Estimates for ideal, clean interfaces

Crystal; Theory; Remark; Work of separation [J/m²]
C49 hafnium digermanide (021) covered by fcc copper (100); ML-predicted r2SCAN+rVV10; -; 2.54
orthorhombic Sr2SnS4 (010) covered by cubic TmAu (110); ML-predicted r2SCAN+rVV10; this method failed a lab check: work of separation; 1.22
Nb(110) on CoO-ended PtCoO2(01−11) (delafossite structure); ML-predicted r2SCAN+rVV10; this method has passed no lab check, and failed one on pairs that react; 4.03
orthorhombic Nb2B3 (010) covered by rhombohedral nickel(II) sulfide (11-20); ML-predicted r2SCAN+rVV10; -; 3.31
P63/mmc Ti(0001) on P-3m1 CaZn2As2(0001); ML-predicted r2SCAN+rVV10; this method failed a lab check: work of separation; 2.69
rhombohedral KNdTe2 (0001) covered by tetragonal magnesium hydride (101); ML-predicted r2SCAN+rVV10; -; 0.23
Pm-3m LaSn3(100) on P-6m2 WC(10-10); ML-predicted r2SCAN+rVV10; -; 2.6
tetragonal Sr2ZnN2 (001) covered by cubic cobalt aluminide (110); ML-predicted r2SCAN+rVV10; this method failed a lab check: work of separation; 0.93
cubic lanthanum nitride (100) covered by monoclinic niobium ditelluride (10-1); ML-predicted r2SCAN+rVV10; this method failed a lab check: work of separation; 0.61
cubic SrMg (110) covered by hexagonal Hf5Al3N (10-11); ML-predicted r2SCAN+rVV10; -; 1.91
Cmcm YSi(111) on Fm-3m CdF2(110); ML-predicted r2SCAN+rVV10; this method failed a lab check: work of separation; 2.1
cubic zirconium dodecaboride (110) covered by CsCl-type VTc (110); ML-predicted r2SCAN+rVV10; -; 5.8